These calculated values have been blurred a little, so none is exact

wurtzite GaN (P63mc), Sn_Ga substitutional defect with the Li-on-Ga substitution as its nearest neighbour; approximate HSE06; defect-pair binding energy for Li_Ga(0) + Sn_Ga(+1) → Li_Ga–Sn_Ga(+1): 0.34 eV
2H-WS2, Cl in place of one S atom beside Cl replacing a S atom; approximate HSE06; binding energy in the neutral charge state: 0.02 eV
HfZrO4 (Pc), nitrogen at an oxygen site paired with a missing oxygen atom, an ordered alloy; approximate HSE06 (remark: a level of N_O–v_O may be missing); complex binding energy for total charge 0: 0.19 eV
zinc-blende CdTe, nearest-neighbor pair of arsenic in place of one tellurium atom and arsenic on the tellurium site; approximate HSE06; binding energy of the pair in charge state -2: -0.62 eV